compound  method  remark  work of separation [J/m²]
BeSe (110) (F-43m)/K3AuO (110) (Pm-3m) junction  ML-r²SCAN+rVV10  this method failed a lab check  0.25